Calculated results with some random noise added

approximate HSE06 run on c-BN, Si-on-B substitution immediately neighbouring the Si_B substitutional defect finished: energy released by the reaction Si_B(+1) + Si_B(+1) → Si_B–Si_B(+2) = -0.88 eV
approximate r2SCAN run on fcc Ni, W on Ni moving with a neighbouring V_Ni finished: hopping barrier for long-range diffusion (in all three dimensions) = 1.22 eV
approximate HSE06 run on alpha-Al2O3 in R-3c, complex of Ca at a site normally held by Al and the C_O substitutional defect at nearest-neighbour separation finished: neutral complex dissociation energy = 3.09 eV
approximate HSE06 run on hexagonal La2O3 in P-3m1, O_i-O_i complex finished: reaction energy gain for O_i(0) + O_i(0) → O_i–O_i(0) = -0.62 eV
approximate HSE06 run on monoclinic ZrO2, Ta on the Zr sublattice and the Cl-on-O substitution side by side finished: E_B (neutral) = 0.73 eV
approximate r2SCAN run on orthorhombic YF3, Pt in interstitial configuration [+2] finished: migration barrier (along [0 1 0]) = 1.54 eV
approximate HSE06 run on orthorhombic Si2N2O, F_O-V_O pair (remark: at or just beyond a band edge in HSE06) finished: thermodynamic charge transition level (-2/-3) from the valence band = 6.18 eV
approximate HSE06 run on alpha-quartz SiO2 in P3221, F substituting for O paired with a F_i interstitial finished: 0/-2 level, VBM-referenced = 7.2 eV